formula, theory, remark, conduction-edge offset (barrier for electrons) [eV]
a-AlDyO3–Ge7Sn interface, ML-r²SCAN with hybrid band edges, a learned potential made the glass; this method failed a lab check; 4f levels left out, 3.23
a-Ti0.8Nb0.2O2.1–GaN interface, ML-r²SCAN with hybrid band edges, a learned potential made the glass; this method failed a lab check, 0.65
a-Ga0.6Zr0.4O1.24N0.31–ML WSe2 interface, ML-r²SCAN with hybrid band edges, a learned potential made the glass; this method failed a lab check, 0.59
a-Be0.8Ti0.2O1.2–GaN interface, ML-r²SCAN with hybrid band edges, a learned potential made the glass; this method failed a lab check, 1.57
amorphous Mg0.6La0.4O1.2 on GaN, ML-r²SCAN with hybrid band edges, a learned potential made the glass; this method failed a lab check, 1.41
a-Y0.7Ga0.3O1.5–SiGe interface, ML-r²SCAN with hybrid band edges, a learned potential made the glass; this method failed a lab check, 1.57
a-Ga2Si2O7–ML WS2 interface, ML-r²SCAN with hybrid band edges, a learned potential made the glass; this method failed a lab check, 0.82
a-Ge2Y2O5–GaN interface, ML-r²SCAN with hybrid band edges, a learned potential made the glass; this method failed a lab check, 1.21